Approximate values from a learned model (not first-principles results).

formula; space group; method; 450 nm reflectance [%]
tetragonal Ga4 La1 Y1; I-4m2; ML-DFT-r2SCAN; 44.9
cubic O3 Y1 Zr1; Pm-3m; ML-r2SCAN+U; 11.9
tetragonal Al6 Bi1 Cu24 Zn1; P4/mmm; ML-DFT-r2SCAN; 52.9
MgPdPtAl; F-43m; ML-DFT-r2SCAN; 39.2
tetragonal Al9 Fe1 Ni11 Ti6 Y3; P4/mmm; ML-DFT-r2SCAN; 51.0
cubic Ca1 Ni2 Sc1; Fm-3m; ML-r2SCAN+rVV10; 42.1
trigonal C1 Mo3 Zn3; P-3m1; ML-DFT-r2SCAN; 51.9
trigonal P1 Zr2; P-3m1; ML-DFT-r2SCAN; 45.7
monoclinic Ca2 Ga3 Ge1; Cm; ML-DFT-r2SCAN; 57.9
Pt9In2Ga; P-4c2; ML-DFT-r2SCAN; 63.5
monoclinic Au2 In5 Zr4; P2/m; ML-DFT-r2SCAN; 49.7
monoclinic Au2 In5 La4; P2/m; ML-DFT-r2SCAN; 48.9
orthorhombic Cu1 Ni1 P2 Sm4; Cmmm; ML-DFT-r2SCAN; 38.7
trigonal C1 P1 Ti4 V2; P-3m1; ML-DFT-r2SCAN; 50.4
tetragonal Fe3 Ga4 Pd1 Pt2; P-4m2; ML-DFT-r2SCAN; 49.0
tetragonal Pt2 Si1 Sn1 Y1; P4/nmm; ML-DFT-r2SCAN; 41.8